Within ML-DFT-r2SCAN, Ba3Ca2V2GeO12 (Pna2_1, #33) (at T = 300 K) is found to have a phonon thermal conductivity of the isotopically pure crystal of 0.96 W/mK.
non-crystalline B0.69Bi0.31O1.5 was studied in ML-r2SCAN with HSE06's shift (remark: a learned potential made the glass; this method failed a lab check), where its estimated Tauc gap equals 4.39 eV.
CsCuAs4Ir2 (I4/mmm) was studied in ML-DFT-r2SCAN, where its estimated band gap equals 0.00 eV.
the Nb-La-Zn compound NbLa2Zn3 (P4/mmm, #123) was studied in ML-DFT-r2SCAN, where its formation energy from the elements equals -0.20 eV/atom.
Within ML-DFT-r2SCAN, RbNa2SbS4 (I-42m, #121) is found to have a high-frequency dielectric constant of 3.75.
Within ML-DFT-r2SCAN, a Pd2Ga/c-BN (110) Schottky contact is found to have an areal energy density of the interface of 3.95 J/m².
R-3 Ba2BiSbO6(10-11) on Pmc21 InGaAs2(010) [wurtzite (10-10)] was studied in ML-r2SCAN+rVV10 (remark: this method failed a lab check), where its work of separation equals 0.76 J/m².
Mo2B (I4/m) was studied in ML-DFT-r2SCAN, where its bulk modulus B equals 302 GPa.